Estimated by a model fitted to DFT

compound & method & remark & W_sep [J/m^2] \\
\hline
Mo(110) (Im-3m) on a CoGa(110) (Pm-3m) substrate & ML-estimated r2SCAN+rVV10 & - & 4.5 \\
R-3m PdCoO2(01-12) on Cmcm BaZnOS(010) & ML-estimated r2SCAN+rVV10 & this method failed a lab check: work of separation & 1.3 \\
Cu2CdSnTe4(001) (I-42m) on an OsAs2(101) (Pnnm) substrate & ML-estimated r2SCAN+rVV10 & - & 1.3 \\
RuAl2(001) (Fddd) on a ZnSe(111)A (F-43m) substrate & ML-estimated r2SCAN+rVV10 & - & 1.2 \\
ThTe(111) (Pm-3m) on a NbRh3(100) (Pm-3m) substrate & ML-estimated r2SCAN+rVV10 & - & 3.8 \\
PdTe(10-10) (P6_3/mmc) on a Mo5Si3(110) (I4/mcm) substrate & ML-estimated r2SCAN+rVV10 & - & 2.7 \\
Pnma BaBr2(001) on Fm-3m Rb2Se(111) & ML-estimated r2SCAN+rVV10 & - & 0.3 \\
SrBi2O4(100) (C2/m) on a Mg2NF(001) (I4_1/amd) substrate & ML-estimated r2SCAN+rVV10 & - & 0.5 \\
TiN(001) bonded to β-gallia-type Al2O3(100) & ML-estimated r2SCAN+rVV10 & this method failed a lab check: a work of adhesion's change between two substrates & 0.6 \\
TaB(010) (Cmcm) on a CdF2(110) (Fm-3m) substrate & ML-estimated r2SCAN+rVV10 & this method failed a lab check: work of separation & 2.9 \\
Co(100) (Fm-3m) on a CaTi2O4(010) (Cmcm) substrate & ML-estimated r2SCAN+rVV10 & - & 2.7 \\
Li(110) bonded to SnO2(101) & ML-estimated r2SCAN+rVV10 & this method failed a lab check: a work of adhesion's change between two substrates & 3.6 \\
NbIr(110) (P4/mmm) on a Bi2In4S9(100) (P2_1/m) substrate & ML-estimated r2SCAN+rVV10 & this method failed a lab check: work of separation & 2 \\
Ti4O5(001) (I4/m) on a MgTa2O6(100) (P4_2/mnm) substrate & ML-estimated r2SCAN+rVV10 & this method failed a lab check: work of separation & 1.4 \\
Co2FeAl(111) (Fm-3m) on a VN(100) (Fm-3m) substrate & ML-estimated r2SCAN+rVV10 & - & 3.5 \\
FeRh(110) (Pm-3m) on a ZrTe5(010) (Cmcm) substrate & ML-estimated r2SCAN+rVV10 & - & 1.2 \\